formula; symmetry; functional; static dielectric constant ε_0
Li3BiO4; No. 62; ML-PBE0; 9.8
Nd2Mn2O7; I41/a; ML-r2SCAN+U and HSE06; 22.9
C20H16Cd2N10O16; No. 2; ML-DFT-r2SCAN; 5.07
Rb4HfO4; No. 14; ML-PBE0; 7.8
KP4N7; Pnma; ML-DFT-r2SCAN; 8.5
Cd6Fe6Sn9O32; No. 12; ML-r2SCAN+U and HSE06; 12.8
K2Zn3S4; No. 72; ML-r2SCAN and PBEsol+U; 10.0
Rb2Pt3Se4; I-4; ML-r2SCAN and r2SCAN+rVV10; 10.5
YVO4; No. 9; ML-DFT-r2SCAN; 13.7
Pb2IN2F; No. 21; ML-r2SCAN and r2SCAN+rVV10; 22.2
Ca4ReN5; No. 79; ML-r2SCANh; 17.2
Li5CdBiSb2O7; No. 193; ML-DFT-r2SCAN; 14.2
CsAc2F7; Cmmm; ML-DFT-r2SCAN; 8.9
LaPaTe4; No. 166; ML-r2SCANh; 24.5
HgBeTe2; Pmc21; ML-DFT-r2SCAN; 13.6
ZnScGaO4; No. 160; ML-r2SCAN+rVV10; 14.1
NiHfO3; No. 122; ML-r2SCAN+U, with HSE06's ε∞; 20.6
Rh2TeO6; No. 136; ML-r2SCAN+U; 12.8
Cd2HgF6; C2/c; ML-r2SCAN+U+rVV10 and HSE06; 9.3
LiCa2C3H; No. 127; ML-DFT-r2SCAN; 27.0
ScAsTe3; No. 62; ML-r2SCAN and r2SCAN+rVV10; 24.9
LaBe2B3O8; No. 9; ML-r2SCAN+rVV10; 11.9
LaPr2Cu3Se2S4; No. 14; ML-DFT-r2SCAN; 18.0
KNaClF8; No. 8; ML-DFT-r2SCAN; 6.6
CsAuBr4; No. 15; ML-r2SCAN and r2SCAN+rVV10; 5.87
S4I2O15; No. 1; ML-DFT-r2SCAN; 9.9
CuC2O2N2H10Cl2; P-1; ML-r2SCAN+rVV10; 5.03
LaTeO3(NO3); P4/mnc; ML-r2SCAN and r2SCAN+rVV10; 10.8
CrInAsS3O3; Pnma; ML-r2SCAN+U and HSE06; 9.1
CsNb(PO4)2; No. 12; ML-DFT-r2SCAN; 9.7
KV3O7; No. 12; ML-r2SCAN, with HSE06's ε∞; 13.9
AcYBi6O12; P-1; ML-r2SCAN, with HSE06's ε∞; 30.6